Machine-learning estimates, not calculations

{"formula": "cubic LaPb3(100)/cubic Yb(100) stack", "xc": "estimated r2SCAN+rVV10", "work of separation [J m⁻²]": 1.74}
{"formula": "Pm-3m TmAu(111) on P-6m2 WC(10-11)", "xc": "estimated r2SCAN+rVV10", "work of separation [J m⁻²]": 3.18}
{"formula": "hexagonal ZrB2(10-11)/cubic HfC(100) stack", "xc": "estimated r2SCAN+rVV10", "work of separation [J m⁻²]": 2.62}
{"formula": "I41/amd WB(112) on Cmcm ZrGe2(010)", "xc": "estimated r2SCAN+rVV10", "work of separation [J m⁻²]": 3.3}
{"formula": "hexagonal V2AlC(0001)/413 MAX phase AlTi4N3(0001) stack", "xc": "estimated r2SCAN+rVV10", "work of separation [J m⁻²]": 5.63}
{"formula": "orthorhombic NiSi(001)/cubic LuS(100) stack", "xc": "estimated r2SCAN+rVV10", "work of separation [J m⁻²]": 1.95}
{"formula": "P21/m NbSe3(10-1) on I-42d AgInS2(101)", "xc": "estimated r2SCAN+rVV10", "remark": "this method failed a lab check: work of separation", "work of separation [J m⁻²]": 0.36}
{"formula": "B2 PrMg(100)/D03 LaMg3(100) stack", "xc": "estimated r2SCAN+rVV10", "work of separation [J m⁻²]": 1.81}
{"formula": "tetragonal Ti2N(110)/rhombohedral ZnSnO3(11-20) stack", "xc": "estimated r2SCAN+rVV10", "remark": "this method failed a lab check: work of separation", "work of separation [J m⁻²]": 4.34}
{"formula": "Sr(001) on a LaPO4(010) substrate", "xc": "estimated r2SCAN+rVV10", "remark": "this method failed a lab check: a work of adhesion's change between two substrates", "work of separation [J m⁻²]": 0.64}
{"formula": "tetragonal Sr4P2O(001)/antiperovskite K3OI(100) stack", "xc": "estimated r2SCAN+rVV10", "work of separation [J m⁻²]": 0.97}
{"formula": "Sb(0001) on a MgO(110) substrate", "xc": "estimated r2SCAN+rVV10", "remark": "this method failed a lab check: a work of adhesion's change between two substrates", "work of separation [J m⁻²]": 0.54}
{"formula": "P-3m1 Sc2C(0001) on Pm-3m BaSnO3(110)", "xc": "estimated r2SCAN+rVV10", "remark": "this method failed a lab check: work of separation", "work of separation [J m⁻²]": 4.42}
{"formula": "cubic BaZrO3(110)/skutterudite IrAs3(110) stack", "xc": "estimated r2SCAN+rVV10", "work of separation [J m⁻²]": 1.15}
{"formula": "Im-3m V(100) on P63/mmc Ti(10-10)", "xc": "estimated r2SCAN+rVV10", "work of separation [J m⁻²]": 4.44}
{"formula": "perovskite CaSnO3(010)/cubic ZnSe(100) stack", "xc": "estimated r2SCAN+rVV10", "work of separation [J m⁻²]": 1.25}